Crystal; Functional; Remark; Static relative permittivity εr
a-Ge₁₄As₄₀Te₃₅S₁₁; ML-r2SCAN; a learned potential made the glass; 18
a-Sn₆Sb₉Se₈₅; ML-r2SCAN; a learned potential made the glass; 12
a-Si₁₁As₃₀Te₄₇Se₁₂; ML-r2SCAN; a learned potential made the glass; 17
amorphous 61.1SiO₂·26.4Al₂O₃·12.5La₂O₃; ML-r2SCAN; a learned potential made the glass; 9
a-Al₀.₅₄Si₀.₄₆O₁.₁₁₃N₀.₄₁₂; ML-r2SCAN; a learned potential made the glass; 8
amorphous 64.8SiO₂·25.3GeO₂·9.9Al₂O₃; ML-r2SCAN; a learned potential made the glass; 4.6
amorphous 80HfO₂·8.1Al₂O₃·11.9ZrO₂; ML-r2SCAN; a learned potential made the glass; 18
a-Ge₃₀As₄₀Te₃₀; ML-r2SCAN; a learned potential made the glass; 22
amorphous Hf41Ta32Se27; ML-r2SCAN; a learned potential made the glass; 19
amorphous Hf77Ti14Ta9 oxide; ML-r2SCAN; a learned potential made the glass; 20
amorphous 64B₂O₃·32Y₂O₃·4P₂O₅; ML-r2SCAN; a learned potential made the glass; 9
amorphous 35.4Bi₂O₃·22Nb₂O₅·42.5SiO₂; ML-r2SCAN; a learned potential made the glass; 19
a-In₁₂Ge₃₃S₅₅; ML-r2SCAN; a learned potential made the glass; 15
a-Si₈₀O₁₂H₈ (2.380 g/cm3); ML-r2SCAN; a learned potential made the glass; 15
amorphous 75.6SiO₂·20.7ZrO₂·3.6P₂O₅; ML-r2SCAN; a learned potential made the glass; 5.5
amorphous Nb60Hf29Al11 oxide; ML-r2SCAN; a learned potential made the glass; 19
amorphous 27.4K₂O·36.9GeO₂·35.7PbO; ML-r2SCAN; a learned potential made the glass; 11
amorphous Bi62Zr38 oxide; ML-r2SCAN; a learned potential made the glass; 25
amorphous 47Al₂O₃·17.4Ta₂O₅·26.1ZrO₂·9.6Nb₂O₅; ML-r2SCAN; a learned potential made the glass; 14
a-K₃₃Sb₃₁Te₃₆; ML-r2SCAN; a learned potential made the glass; 24
amorphous 23.2Bi₂O₃·21.7Ta₂O₅·39.1ZrO₂·15.9TiO₂; ML-r2SCAN; a learned potential made the glass; 24
amorphous 80.9SiO₂·9.3Al₂O₃·9.8ZrO₂; ML-r2SCAN; a learned potential made the glass; 4.9
a-Ge₂₃Sb₃₀Te₃₅Se₁₂; ML-r2SCAN; a learned potential made the glass; 38
a-Zr₀.₄₅Hf₀.₃₇La₀.₁₈O₁.₀₅₇N₀.₅₆₉; ML-r2SCAN; a learned potential made the glass; 26
amorphous Zr74Ca26 oxide; ML-r2SCAN; a learned potential made the glass; 21
a-Zr₃₉N₄₀H₂₁ (1.960 g/cm3); ML-r2SCAN; a learned potential made the glass; 20
amorphous 27.4Al₂O₃·44.6MgO·28SiO₂; ML-r2SCAN; a learned potential made the glass; 8
amorphous W₁₉.₅Si₉.₄Ta₂.₅O₃₈.₄N₃₀.₂; ML-r2SCAN; a learned potential made the glass; 14
a-Ge₃₃Si₂₂Te₁₇S₂₈; ML-r2SCAN; a learned potential made the glass; 14
amorphous 38.2In₂O₃·47.3SnO₂·14.5Ga₂O₃; ML-r2SCAN; a learned potential made the glass; 15
amorphous 59TeO₂·35SiO₂·6HfO₂; ML-r2SCAN; a learned potential made the glass; 13
amorphous 50La₂O₃·28Al₂O₃·22B₂O₃; ML-r2SCAN; a learned potential made the glass; 16